Estimates, from a fitted model

# ML-estimated band gap [eV]; ML-estimated coefficient of linear thermal expansion [10⁻⁶ K⁻¹]
In₁.₀₁Ga₀.₉₉HgSe₄ (I4̄) 1.7, 9.1
Lu0.4Er0.6VO4 3.7, 4.6
Li₁.₉FeAg₀.₁Br₄ 3.0, 27.8
Sr₁.₇₄Gd₀.₂₆FeSbO₆ 2.3, 8.5
Na₂Al₂SnS₆ 2.9, 15.4
GaP0.9Pt0.1 1.7, 7.2
Cd₃(OI)₂ 2.7, 16.6
Cd₀.₉₆Zn₀.₀₄Se (F4̄3m) 1.7, 4.2
Ba₂MgCrO₆ 1.6, 12.8
InSb₀.₈₆As₀.₁₄ 0.13, 5.0
HfTl₂O₃ 2.5, 13.6
MnH2Br2Se0.06S0.94 3.6, 22.5
LiAgSe 1.2, 22.0
CuCd₃(SeCl₂)₂ 2.2, 16.0
Ba4Te3S 3.1, 14.2
Sn₂.₈₅Ge₀.₁₅N₄ 1.8, 6.5